Neural-network predictions for known or invented materials (not simulated directly):

At the ML-r2SCAN+rVV10 level, CsSnS3 (space group P-1, triclinic) (T/K = 300) shows a median free path ℓ of the phonons that carry heat of 14.9 nm.